Predictions of a model fitted to DFT for real and hypothetical materials:

[ML-HSE] monoclinic Ca2O6SbY [Pc, No. 7], O vacancy (remark: further charges may be stable): (0/−) defect level above the top of the valence band = 5.02 eV
[ML-r2SCAN+rVV10 with HSE06 band edges] tetragonal As2Be4S [P42/nmc, No. 137], Be vacancy (remark: further charges may be stable): (0/−) defect level above the top of the valence band = 0.05 eV
[ML-r2SCAN+rVV10 with HSE06 band edges] RaAu2S2 [I41/amd], Ra on Au's site (remark: further charges may be stable): (0/−) defect level above the top of the valence band = 2.39 eV
[ML-HSE] monoclinic AsS2Sb2 [C2/m, No. 12], P substitutional on S (remark: further charges may be stable): (0/−) defect level above the top of the valence band = 0.00 eV
[ML-HSE] ScAsSe3 [R3m], As on Se's site (remark: further charges may be stable): (0/−) defect level above the top of the valence band = 0.03 eV
[ML-r2SCAN+rVV10 with HSE06 band edges] tetragonal Ge2MnSiTe4 [I-42m, No. 121], antisite Ge on the Mn sublattice (remark: further charges may be stable): (0/−) defect level above the top of the valence band = 0.49 eV
[ML-HSE] Ga4GeO8 [C2/m], Mg on Ga's site (remark: further charges may be stable): (0/−) defect level above the top of the valence band = 0.87 eV
[ML-r2SCAN with HSE06 band edges] tetragonal CdCs8In10 [P4/nnc, No. 126], In vacancy (remark: further charges may be stable): (0/−) defect level above the top of the valence band = 0.52 eV
[ML-HSE] orthorhombic BaCuTe3Y [Cmcm, No. 63], N substitutional on Te (remark: further charges may be stable): (0/−) defect level above the top of the valence band = 0.02 eV
[ML-DD-RSH-CAM] Ba2CrNbS6 [C2/m], Cr vacancy (remark: further charges may be stable): (0/−) defect level above the top of the valence band = 0.80 eV
[ML-r2SCAN with HSE06 band edges] BiGaIr2S6 [P21/m], Zr on Ir's site (remark: further charges may be stable): (0/−) defect level above the top of the valence band = 1.42 eV
[ML-r2SCAN with HSE06 band edges] scheelite-type Mo2NaO8Y [I-4, No. 82], Mg substitutional on Y (remark: further charges may be stable): (0/−) defect level above the top of the valence band = 1.04 eV
[ML-r2SCAN with HSE06 band edges] PtAs2 [Pa-3], Ba on As's site (remark: further charges may be stable): (0/−) defect level above the top of the valence band = 0.12 eV
[ML-r2SCAN+rVV10 with HSE06 band edges] tetragonal Be2MgTe4Zn [I-42m, No. 121], Fe substitutional on Mg (remark: further charges may be stable): (0/−) defect level above the top of the valence band = 2.03 eV
[ML-r2SCAN+rVV10 with HSE06 band edges] monoclinic Cu2MgSSiTe3 [Cm, No. 8], Co substitutional on Mg (remark: further charges may be stable): (0/−) defect level above the top of the valence band = 1.02 eV
[ML-HSE] rhombohedral S2Si [R-3m, No. 166], S vacancy (remark: further charges may be stable): (0/−) defect level above the top of the valence band = 2.07 eV
[ML-HSE] orthorhombic CdCsHoTe3 [Cmcm, No. 63], Li substitutional on Cd (remark: further charges may be stable; 4f levels left out): (0/−) defect level above the top of the valence band = 0.07 eV
[ML-HSE] rhombohedral F48P16Pd3Sn [R3m, No. 160], F vacancy (remark: further charges may be stable): (0/−) defect level above the top of the valence band = 2.02 eV
[ML-r2SCAN+rVV10 with HSE06 band edges] As2SeS2 [P21/c], Sn on As's site (remark: further charges may be stable): (0/−) defect level above the top of the valence band = 0.73 eV
[ML-r2SCAN with HSE06 band edges] Na3BN2 [P21/c], interstitial N (remark: further charges may be stable): (0/−) defect level above the top of the valence band = 2.08 eV
[ML-r2SCAN with HSE06 band edges] monoclinic Ba2F10Mg3 [C2/m, No. 12], Li substitutional on Mg (remark: further charges may be stable): (0/−) defect level above the top of the valence band = 2.58 eV
[ML-DD-RSH-CAM] rhombohedral Al4C3 [R-3m, No. 166], Y substitutional on Al (remark: further charges may be stable): (0/−) defect level above the top of the valence band = 2.69 eV
[ML-r2SCAN+rVV10 with HSE06 band edges] tetragonal ordered Mg0.5Cd0.5Se [P-4m2, No. 115], Li substitutional on Cd (remark: further charges may be stable): (0/−) defect level above the top of the valence band = 0.56 eV
[ML-HSE] trigonal CaMg2N2 [P-3m1, No. 164], Cr substitutional on Mg (remark: further charges may be stable): (0/−) defect level above the top of the valence band = 2.82 eV
[ML-HSE] ZnP2 [P21/c], Si on P's site (remark: further charges may be stable): (0/−) defect level above the top of the valence band = 0.82 eV
[ML-r2SCAN with HSE06 band edges] tetragonal ordered Zn0.8Hg0.2S [I-4m2, No. 119], S vacancy (remark: further charges may be stable): (0/−) defect level above the top of the valence band = 2.18 eV
[ML-r2SCAN+rVV10 with HSE06 band edges] monoclinic S3Ti [P21/m, No. 11], Cl substitutional on S (remark: further charges may be stable): (0/−) defect level above the top of the valence band = 0.97 eV
[ML-r2SCAN with HSE06 band edges] Rb4HfMo4AsO18 [C2/c], Rb vacancy (remark: further charges may be stable): (0/−) defect level above the top of the valence band = 1.15 eV
[ML-HSE] monoclinic Al2Ba3Sb4 [C2/c, No. 15], Sb self-interstitial (remark: further charges may be stable): (0/−) defect level above the top of the valence band = 0.50 eV
[ML-r2SCAN with HSE06 band edges] triclinic ordered Mg0.375Cd0.625Sb [P1, No. 1], Cd vacancy (remark: further charges may be stable): (0/−) defect level above the top of the valence band = 0.07 eV
[ML-DD-RSH-CAM] cubic ordered Ga0.875Al0.125P [F-43m, No. 216], Mg substitutional on Al (remark: further charges may be stable): (0/−) defect level above the top of the valence band = 0.06 eV
[ML-r2SCAN with HSE06 band edges] trigonal CdGa20P20S [P3, No. 143], Cd vacancy (remark: further charges may be stable): (0/−) defect level above the top of the valence band = 0.31 eV